Estimates, from a fitted model

# ML-estimated enthalpy of formation from the elements [eV/atom]; ML-estimated melting point [K]
Tm6SrS4O10 = -3.13, 1700
Hf5Pb3 = -0.36, 1900
LiGe3 = -0.12, 710
RbLi2N = -0.21, 810
Li10ZnSb4 = -0.66, 1200
LiAuBr4 = -0.71, 480
AsO3Rb = -1.78, 930
FeB2Se4 = -0.35, 1200
MnMoN6 = 0.18, 830
LiBrO3 = -0.74, 570
Pr2FeNi = -0.12, 950
TiGe [Fm-3m, No. 225] = -0.67, 1900
Al4GeO4 = -2.38, 1700
Mn3F4 = -2.54, 1200
YLiTe2 = -1.49, 1600
Al3Rh2 = -0.93, 1800
HfTeO4 = -2.47, 1500
Al3Ir3Rh7 = -0.54, 1900
TeI2 = -0.09, 540
Os3RuO8 = -1.05, 1800
Cs0.5Rb0.5ReO4 = -1.92, 860
K3Ni5O4 = -1.04, 1200
PbW2O6 = -1.95, 1500
La2Ag17 = -0.13, 1200
CuSeO4 = -0.82, 850
NaBrO4 = -0.42, 490
Eu(NO3)2 [Pa-3, No. 205] = -1.22, 740
KBaSbP3 = -0.69, 1000
LiDyBr4 = -2.03, 870
Ir0.67Ni0.33O2 = -0.90, 1500
CaTl2 = -0.36, 960
Ir0.42Cr0.58O2 = -1.52, 1700